# A fitted model's guesses for known or invented materials

Formula  Functional  Remark  Energy of formation (E_form) [eV/atom]
amorphous Si0.41Y0.3Al0.29O1.705  ML-r2SCAN  a learned potential made the glass  -3.25
amorphous Si53Y19Al18Ti10 oxide  ML-r2SCAN  a learned potential made the glass  -3.14
amorphous Si50Ta40Mg10 oxide  ML-r2SCAN  a learned potential made the glass  -2.93
amorphous Rh16Ga8Se76  ML-r2SCAN+D3  a learned potential made the glass  -0.37
a-Si0.52Mg0.48O1.05N0.31  ML-r2SCAN  a learned potential made the glass  -2.46
a-Si13As13Te74 (at.%)  ML-r2SCAN+D3  a learned potential made the glass  0.08
amorphous As29Si24Ga10Te27Se10  ML-r2SCAN+D3  a learned potential made the glass  -0.07
a-Si6Sb9Te85 (at.%)  ML-r2SCAN+D3  a learned potential made the glass  0.08